Ru(Sr) alloy at 600 K; ML-r²SCAN; Gibbs energy of GB segregation: -1.7 eV
Al(C) alloy at 500 K; ML-r²SCAN; Gibbs energy of GB segregation: -0.5 eV
W(Be) alloy at 700 K; ML-r²SCAN; Gibbs energy of GB segregation: -1.8 eV
S in Ru at 700 K; ML-r²SCAN; Gibbs energy of GB segregation: -1.6 eV
Ti(Nb) alloy at 400 K; ML-r²SCAN; Gibbs energy of GB segregation: -0.2 eV
Ti(Tl) alloy at 800 K; ML-r²SCAN; Gibbs energy of GB segregation: -0.3 eV
Rh(Pb) alloy at 550 K; ML-r²SCAN; Gibbs energy of GB segregation: -0.9 eV
Ag(In) alloy at 400 K; ML-r²SCAN; Gibbs energy of GB segregation: -0.1 eV
Cu(Mg) alloy at 700 K; ML-r²SCAN; Gibbs energy of GB segregation: -0.5 eV
Sn in Ru at 400 K; ML-r²SCAN; Gibbs energy of GB segregation: -0.7 eV
Ti(Cd) alloy at 500 K; ML-r²SCAN; Gibbs energy of GB segregation: -0.3 eV
W(Zn) alloy at 400 K; ML-r²SCAN; Gibbs energy of GB segregation: -0.9 eV
Al(Re) alloy at 900 K; ML-r²SCAN; Gibbs energy of GB segregation: -0.3 eV
Al(Ir) alloy at 650 K; ML-r²SCAN; Gibbs energy of GB segregation: -0.6 eV
Nb in Ru at 400 K; ML-r²SCAN; Gibbs energy of GB segregation: -0.3 eV
Al(S) alloy at 500 K; ML-r²SCAN; Gibbs energy of GB segregation: -1.1 eV
Al(Na) alloy at 800 K; ML-r²SCAN; Gibbs energy of GB segregation: -0.8 eV
Ag(K) alloy at 600 K; ML-r²SCAN; Gibbs energy of GB segregation: -0.8 eV
Ta(Te) alloy at 800 K; ML-r²SCAN; Gibbs energy of GB segregation: -0.9 eV
Al(B) alloy at 900 K; ML-r²SCAN; Gibbs energy of GB segregation: -0.8 eV
P impurity in HCP Co at T = 600 K; ML-r²SCAN; Gibbs energy of GB segregation: -0.8 eV
Ni(Au) alloy at 550 K; ML-r²SCAN; Gibbs energy of GB segregation: -0.6 eV
Ag(Tl) alloy at 600 K; ML-r²SCAN; Gibbs energy of GB segregation: -0.2 eV
In in Cu at 450 K; ML-r²SCAN; Gibbs energy of GB segregation: -0.6 eV
Cu(Mg) alloy at 650 K; ML-r²SCAN; Gibbs energy of GB segregation: -0.5 eV
Rh(Co) alloy at 450 K; ML-r²SCAN; Gibbs energy of GB segregation: -0.2 eV
Ag(Cr) alloy at 900 K; ML-r²SCAN; Gibbs energy of GB segregation: 0.0 eV
Ti in Mo at 750 K; ML-r²SCAN; Gibbs energy of GB segregation: -0.1 eV
Cu(S) alloy at 700 K; ML-r²SCAN; Gibbs energy of GB segregation: -1.0 eV
Cu(Mg) alloy at 800 K; ML-r²SCAN; Gibbs energy of GB segregation: -0.4 eV
Rh(Be) alloy at 600 K; ML-r²SCAN; Gibbs energy of GB segregation: -0.6 eV
Cu(As) alloy at 500 K; ML-r²SCAN; Gibbs energy of GB segregation: -0.6 eV